# Machine-learning estimates for real and hypothetical materials

Calculations on a (201)-oriented surface of V2Mn2K2P2O13 in Pnma, #62 with ML-r²SCAN yield a γ_surf of 0.55 J m-2.

Calculations on a (10-1)-oriented surface of NbZr3C in C2/m, #12 with ML-r²SCAN yield a γ_surf of 1.88 J m-2.

Calculations on a (010)-oriented surface of Be2MgSe2S in Imm2, #44 with ML-r²SCAN yield a γ_surf of 0.51 J m-2.

Calculations on the (110) surface of CuMn2GeS4 in I-42m with ML-r²SCAN yield a γ_surf of 0.39 J m-2.